Surrogate-model predictions

compound  symmetry  case  method  remark  result
Si-I  -  Ag$_{\mathrm{Si}}$–Al$_{\mathrm{Si}}$ pair  estimated hybrid DFT (HSE06)  -  binding energy (positive if they attract) (Ag_Si(+1) + Al_Si(-1) + h⁺ → Ag_Si–Al_Si(+1)) 1.32 eV
wurtzite AlN  P63mc  B on Al's site next to Mn on Al's site  ML-predicted hybrid DFT (HSE06)  shallow levels aren't counted  transition level below conduction band (0/-1) 3.25 eV